Within ML-r2SCAN+rVV10 with HSE06 band edges, Pm-3m ThTe(110) on Fm-3m ThO2(111) (remark: this method failed a lab check) is found to have an n-type barrier height of 1.13 eV.
X1-La2SiO5(010) covered by orthorhombic SrRuO3(010) was studied in ML-r2SCAN+rVV10 with HSE06 band edges (remark: this method failed a lab check), where its n-type barrier height equals 3.40 eV.
Within ML-r2SCAN+rVV10 with HSE06 band edges, monoclinic HfZrO4(001) [ferroelectric hafnia (100)] covered by δ-Ni2Si(001) (remark: this method failed a lab check) is found to have an n-type barrier height of 1.39 eV.
Within ML-r2SCAN+rVV10 with HSE06 band edges, orthorhombic K2Se3(010) covered by tetragonal CuAl2(101) (remark: this method failed a lab check) is found to have an n-type barrier height of 0.22 eV.
Within ML-r2SCAN+rVV10 with HSE06 band edges, tetragonal CsN3(100) covered by orthorhombic V6Si5(010) (remark: this method failed a lab check) is found to have an n-type barrier height of 2.04 eV.
cubic GaAs(110) covered by AlB2-type ThNi2(0001) was studied in ML-r2SCAN+rVV10 with HSE06 band edges (remark: this method failed a lab check), where its n-type barrier height equals 0.64 eV.
Within ML-r2SCAN+rVV10 with HSE06 band edges, cuprite Cu2O(111) covered by hexagonal Ti3Se4(10-10) (remark: this method failed a lab check) is found to have an n-type barrier height of 0.61 eV.
P4/mcc TaTe4(110) on P-62m SrAs(10-10) was studied in ML-r2SCAN+rVV10 with HSE06 band edges (remark: this method failed a lab check), where its n-type barrier height equals 0.21 eV.
GaSe(0001) [P63/mmc] covered by hcp Er(10-10) was studied in ML-r2SCAN+rVV10 with HSE06 band edges (remark: this method failed a lab check; 4f levels left out), where its n-type barrier height equals 1.27 eV.
cubic SrS(100) covered by trigonal Sc2C(0001), lattice match 2 was studied in ML-r2SCAN+rVV10 with HSE06 band edges (remark: this method failed a lab check), where its n-type barrier height equals 0.07 eV.
orthorhombic MgTi2O5(001) covered by tetragonal Cr5B3(101) was studied in ML-r2SCAN+rVV10 with HSE06 band edges (remark: this method failed a lab check), where its n-type barrier height equals 0.66 eV.
Within ML-r2SCAN+rVV10 with HSE06 band edges, orthorhombic PbZrO3(011) covered by orthorhombic Ir2Si(010) (remark: this method failed a lab check) is found to have an n-type barrier height of 1.54 eV.
tetragonal AgAlS2(101) covered by cubic HfN(100) was studied in ML-r2SCAN+rVV10 with HSE06 band edges (remark: this method failed a lab check), where its n-type barrier height equals 0.94 eV.
orthorhombic AgCuS(010) covered by rutile IrO2(110) was studied in ML-r2SCAN+rVV10 with HSE06 band edges (remark: this method failed a lab check), where its n-type barrier height equals 0.65 eV.
fluorite CaF2(110) covered by WC-type MoP(10-10) was studied in ML-r2SCAN+rVV10 with HSE06 band edges (remark: this method failed a lab check), where its n-type barrier height equals 5.23 eV.
cubic BaO(100) covered by orthorhombic MoP2(010), lattice match 2 was studied in ML-r2SCAN+rVV10 with HSE06 band edges (remark: this method failed a lab check), where its n-type barrier height equals 2.52 eV.
trigonal SrMg2N2(0001) covered by monoclinic CuAl(10-1) was studied in ML-r2SCAN+rVV10 with HSE06 band edges (remark: this method failed a lab check), where its n-type barrier height equals 1.32 eV.
zircon-type HfSiO4(100) covered by orthorhombic SrRuO3(010) was studied in ML-r2SCAN+rVV10 with HSE06 band edges (remark: this method failed a lab check), where its n-type barrier height equals 3.69 eV.
Within ML-r2SCAN+rVV10 with HSE06 band edges, tetragonal BaS3(001) covered by rock-salt InTe(111) (remark: this method failed a lab check) is found to have an n-type barrier height of 0.60 eV.
Within ML-r2SCAN+rVV10 with HSE06 band edges, cubic CdSe(110) covered by cubic NiAl(110), lattice match 3 (remark: this method failed a lab check) is found to have an n-type barrier height of -0.29 eV.
cubic Th3P4(100) covered by hexagonal PtSb(10-11) was studied in ML-r2SCAN+rVV10 with HSE06 band edges (remark: this method failed a lab check), where its n-type barrier height equals -0.04 eV.
P42/mnm TaO2(100) on F-43m GaP(110) was studied in ML-r2SCAN+rVV10 with HSE06 band edges (remark: this method failed a lab check), where its n-type barrier height equals 1.15 eV.
Within ML-r2SCAN+rVV10 with HSE06 band edges, Fd-3m ScNi2(111) on Fm-3m NaCl(100), fit 2 (remark: this method failed a lab check) is found to have an n-type barrier height of 1.32 eV.
chalcopyrite CuInTe2(001) covered by bcc Ra(110) was studied in ML-r2SCAN+rVV10 with HSE06 band edges (remark: this method failed a lab check), where its n-type barrier height equals 0.31 eV.